Values estimated by a neural network for possibly hypothetical materials.

ML-r2SCAN+rVV10 with HSE06 band edges run on Ba₂Sc₂Te₅ (Pnma), Te vacancy, under the most favorable growth conditions for the defect (remark: further charges may be stable) finished: defect formation energy with E_F halfway between the VBM and CBM = 0.8 eV